Surrogate-model predictions

Within ML-predicted DFT-HSE06, Br incorporated on the O sublattice paired with W incorporated on the Hf sublattice in hafnium oxide (HfO$_2$) [Pca2$_1$] (remark: shallow levels aren't counted) is found to have a (3+/2+) triple donor level above the valence band of 2.8 eV. Be incorporated on the Si sublattice paired with a Li interstitial in 4H-silicon carbide was studied in ML-estimated DFT-HSE06, where its binding energy of the complex (energy released on pairing) for Be$_{Si}$[2-] + Li$_{i}$[1+] → (Be$_{Si}$–Li$_{i}$)[1-] equals 2.1 eV.